Surrogate-model predictions

Task: estimate the surrogate r2SCAN+rVV10 result for R$\bar{3}$c TeO$_{3}$(01$\bar{1}$2) on R$\bar{3}$c AlF$_{3}$(01$\bar{1}$2).
Answer: work of interfacial separation 2.46 J m-2

Task: estimate the surrogate r2SCAN+rVV10 result for Fm$\bar{3}$m Rh$_{2}$P(110) on P4/mmm TiAl(110).
Answer: work of interfacial separation 3.77 J m-2

Q: What does surrogate r2SCAN+rVV10 give for Cmc21 Ag2GeS3(100) on P21/c HfO2(11-1)?
A: The work of interfacial separation is 0.42 J m-2.

Q: What does surrogate r2SCAN+rVV10 give for I$\bar{4}$2d AgGaSe$_{2}$(110) on I4/mcm KN$_{3}$(112)?
A: The work of interfacial separation is 0.33 J m-2.

Q: What does surrogate r2SCAN+rVV10 give for P4/mmm PdHg(111) on C2/m Zn$_{2}$V$_{2}$O$_{7}$(110) (remark: this method failed a lab check: work of separation)?
A: The work of interfacial separation is 0.74 J m-2.

Task: estimate the surrogate r2SCAN+rVV10 result for P6/mmm YSi2(10-10) on Fm-3m Ir2P(100).
Answer: work of interfacial separation 6.73 J m-2

Task: estimate the surrogate r2SCAN+rVV10 result for Pd$_{2}$Si(11$\bar{2}$1) (Fe2P type) covered by AgMg(110) (remark: this method has passed no lab check, and failed one on pairs that react).
Answer: work of separation (WoS) 2.35 J m-2

Q: What does surrogate r2SCAN+rVV10 give for Pbam Ru5Si3(010) on P63mc AlN(10-10) (remark: this method failed a lab check: work of separation)?
A: The work of interfacial separation is 2.37 J m-2.

Task: estimate the surrogate r2SCAN+rVV10 result for Fm-3m TiN(100) on Cmcm SnSe(111) (remark: this method failed a lab check: work of separation).
Answer: work of interfacial separation 0.91 J m-2

Q: What does surrogate r2SCAN+rVV10 give for Im$\bar{3}$m Ta(110) on P6$_{3}$mc CdSe(10$\bar{1}$0) (remark: this method failed a lab check: work of separation)?
A: The work of interfacial separation is 1.93 J m-2.

Task: estimate the surrogate r2SCAN+rVV10 result for Fm$\bar{3}$m Ni(110) on Cmcm LaRh(001).
Answer: work of interfacial separation 3.26 J m-2

Q: What does surrogate r2SCAN+rVV10 give for Fm$\bar{3}$m ErAs(100) on I$\bar{4}$2d AgInTe$_{2}$(001) (remark: this method failed a lab check: work of separation)?
A: The work of interfacial separation is 0.66 J m-2.

Q: What does surrogate r2SCAN+rVV10 give for Ce(001) on Ta-ended TaB2(0001) (aluminium diboride structure) (remark: this method has passed no lab check, and failed one on pairs that react)?
A: The work of separation (WoS) is 3.52 J m-2.

Q: What does surrogate r2SCAN+rVV10 give for Im$\bar{3}$m Fe(111) on Pm$\bar{3}$m TiIr$_{3}$(111)?
A: The work of interfacial separation is 4.13 J m-2.

Task: estimate the surrogate r2SCAN+rVV10 result for Fd$\bar{3}$m ZrW$_{2}$(110) on P6$_{3}$mc MoN(10$\bar{1}$0).
Answer: work of interfacial separation 4.37 J m-2

Task: estimate the surrogate r2SCAN+rVV10 result for P6$_{3}$/mmc Hf$_{2}$S(0001) on Pm$\bar{3}$m ScAl$_{3}$(111).
Answer: work of interfacial separation 3.2 J m-2

Task: estimate the surrogate r2SCAN+rVV10 result for F$\bar{4}$3m InAs(100) on Pm$\bar{3}$m Na$_{3}$OCl(100).
Answer: work of interfacial separation 1.41 J m-2

Q: What does surrogate r2SCAN+rVV10 give for P2/c GdTaO$_{4}$(001) on P$\bar{4}$3m Cu$_{3}$TaS$_{4}$(110)?
A: The work of interfacial separation is 0.66 J m-2.

Task: estimate the surrogate r2SCAN+rVV10 result for Fm$\bar{3}$m Al(100) on P4/nmm SrTiN$_{2}$(001) (remark: this method failed a lab check: work of separation).
Answer: work of interfacial separation 1.21 J m-2

Task: estimate the surrogate r2SCAN+rVV10 result for Pm$\bar{3}$m HoRh(111) on F$\bar{4}$3m CuI(111)B (remark: this method failed a lab check: work of separation).
Answer: work of interfacial separation 1.62 J m-2

Q: What does surrogate r2SCAN+rVV10 give for Cmcm ScSi(010) on Pm$\bar{3}$m ZrRu(111)?
A: The work of interfacial separation is 3.65 J m-2.

Task: estimate the surrogate r2SCAN+rVV10 result for Pm$\bar{3}$m LaCd(111) on R$\bar{3}$m Ba$_{3}$P$_{2}$O$_{8}$(0001) (remark: this method failed a lab check: work of separation).
Answer: work of interfacial separation 0.98 J m-2

Task: estimate the surrogate r2SCAN+rVV10 result for Pm-3m NbO(100) on P21/m Pt6Si5(001).
Answer: work of interfacial separation 3.83 J m-2

Q: What does surrogate r2SCAN+rVV10 give for I4/mcm Mo$_{5}$Ge$_{3}$(110) on Imm2 Cu$_{2}$GeTe$_{3}$(121)?
A: The work of interfacial separation is 2.42 J m-2.